# ML estimates for possibly hypothetical materials (not calculations)

ML-r²SCAN run on a-Co0.69Y0.18B0.13 (remark: a learned potential made the glass; the modulus is about 15% above a fully relaxed glass's) finished: Young's modulus = 106 GPa
ML-r²SCAN run on monoclinic Mo3Ta3C(10-1) surface (P2_1/m) finished: work function φ = 4.09 eV
ML-r²SCAN run on trigonal Fe3TiY2 (P-3m1) finished: ρ(300 K) = 53 μΩ cm
ML-r²SCAN+rVV10 run on tetragonal CuGaTe2(110)/cubic CdTe(100) (remark: this method failed a lab check) finished: work of separation W_sep = 0.43 J m-2